ML-r2SCAN gives the (111) surface plane of SbSc3O6 (space group Ia-3, no. 206) an ionization potential of 4.96 eV. ML-r2SCAN gives the (010) surface of Ga4SnSe7 (space group Pmn21) an ionization potential of 5.77 eV. ML-r2SCAN gives the (010) surface of Na8SSb2O10 (space group P-1) an ionization potential of 3.87 eV. ML-r2SCAN gives the (11-21) surface plane of Ca2Ga(CN2)2N (space group P3, no. 143) an ionization potential of 4.45 eV. ML-r²SCAN+rVV10 predicts that the (40-1) surface plane of RbLaTiO4 (space group C2/c, no. 15) has an ionization potential of 5.19 eV. ML-r²SCAN+rVV10 predicts that the (10-10) surface plane of Ge2BO4N (space group P63/m, no. 176) has an ionization potential of 7.25 eV. ML-r2SCAN predicts that the (10-11) surface plane of NbNO (space group R-3m, no. 166) has an ionization potential of 6.78 eV. ML-r²SCAN+rVV10 predicts that the (110) surface plane of cadmium selenide (CdSe) (space group F-43m, no. 216) has an ionization potential of 5.95 eV. ML-r2SCAN predicts that the (10-12) surface plane of Rb3MgTiBr9 (space group P3m1, no. 156) has an ionization potential of 6.59 eV. ML-r²SCAN+rVV10 gives the (210) surface plane of CaGdO(BO3) (space group Pnma, no. 62) an ionization potential of 5.65 eV. ML-r²SCAN+rVV10 predicts that the (110) surface plane of CsAlTe2 (space group I4/mcm, no. 140) has an ionization potential of 3.16 eV. ML-r2SCAN gives the (10-10) surface plane of Ca2Sn3O8 (space group P63mc, no. 186) an ionization potential of 6.02 eV. ML-r²SCAN+rVV10 predicts that the (001) surface plane of Li4Be3O5 (space group C2, no. 5) has an ionization potential of 4.76 eV. ML-r2SCAN gives the (11-20) surface plane of barium oxide (BaO) (space group R3m, no. 160) an ionization potential of 2.92 eV. ML-r²SCAN+rVV10 gives the (103) surface plane of C2HK5N4 (space group P4/ncc, no. 130) an ionization potential of 2.66 eV. ML-r²SCAN+rVV10 predicts that the (011) surface of Na(AsF6)F (space group Pnma) has an ionization potential of 10.03 eV.